Estimates for ideal, clean interfaces

| crystal | method | remark | W_sep [J/m^2] |
|---|---|---|---|
| Pm-3n Mo3Ga(110) on Pbcn V2C(110) | ML-predicted r2SCAN+rVV10 | - | 6.4 |
| CuScO2(11-20) on top of TlCl(110) | ML-predicted r2SCAN+rVV10 | - | 1 |
| TiAl3(112) on top of Ni2In3(0001) | ML-predicted r2SCAN+rVV10 | - | 2 |
| Th(100) on top of Co2Si(100) | ML-predicted r2SCAN+rVV10 | - | 4.7 |
| BaSnO3(110) on top of cubic CuI(110) | ML-predicted r2SCAN+rVV10 | - | 1 |
| Pnnm NiSb2(010) on C2/m AlNbO4(20-1) | ML-predicted r2SCAN+rVV10 | this method failed a lab check: work of separation | 0.3 |
| Im-3m Ta(110) on F-43m BAs(110) | ML-predicted r2SCAN+rVV10 | this method failed a lab check: work of separation | 4.1 |
| Ag(001) coating on Sn-terminated CaSnO3(010) | ML-predicted r2SCAN+rVV10 | this method failed a lab check: a work of adhesion's change between two substrates | 1.2 |
| ScGe2(010) on top of In(001) | ML-predicted r2SCAN+rVV10 | - | 1.6 |
| HfRu(110) on top of LaRh2(110) | ML-predicted r2SCAN+rVV10 | - | 3.8 |
| P63/mmc Sr(0001) on R-3m KLaO2(10-14) | ML-predicted r2SCAN+rVV10 | this method failed a lab check: work of separation | 0.4 |
| ScAl3(110) on top of cubic C(110) | ML-predicted r2SCAN+rVV10 | this method failed a lab check: work of separation | 3.7 |
| Pnnm CuSe2(101) on Fm-3m Ag(100) | ML-predicted r2SCAN+rVV10 | - | 1.3 |
| FeSi(110) on top of RbCaF3(110) | ML-predicted r2SCAN+rVV10 | - | 0.9 |
| BaMoO3(100) on top of ScPt(110) | ML-predicted r2SCAN+rVV10 | - | 2.1 |
| Na2O(111) on top of La2O2S(01-11) | ML-predicted r2SCAN+rVV10 | - | 0.4 |